To the reader: each result here is what a machine-learned model estimates the named functional would give, not a calculation or measurement. Some random noise has been added.

This section concerns Ga occupying one Ge site at the buried interface of PtSi-covered Ge(110) (remark: an idealized interface), whose interface segregation energy in surrogate r²SCAN is about -0.5 eV.
Going by surrogate r²SCAN, the segregation energy (final minus initial energy as the dopant leaves the semiconductor interior for the best interface site) for interstitial Pd at the plane of contact between Zr2Si (relaxed from COD 2310931) and Ge(111) (remark: an idealized interface) should be about -2.80 eV.
Evaluating the interface segregation energy (referenced to the dopant inside the semiconductor, negative if the best interface site attracts it) for an extra Pd atom between lattice sites at the boundary between Si(111) and a film of Mo3Ga (remark: an idealized interface) with surrogate r²SCAN gives -1.8 eV.
Note on Ge at a site normally held by Si at the Si(001) face beneath a layer of Rh3Se8 (relaxed from COD 9008145) (remark: an idealized interface): interfacial dopant segregation energy with surrogate r²SCAN is about -0.3 eV.
Turning to amorphous Ga0.9Al0.1O1.5 on Si(001) with one Ni atom in an interstitial position at the interface (remark: an idealized interface; a learned potential made the glass), the surrogate r²SCAN segregation energy (final minus initial energy as the dopant leaves the semiconductor interior for the best interface site) amounts to about -0.21 eV.
The surrogate r²SCAN number for the bulk-to-interface segregation energy of the Li_i defect placed at the amorphous In0.8Nb0.2O1.7-on-Si(001) interface (remark: an idealized interface; a learned potential made the glass) is about -2.3 eV.
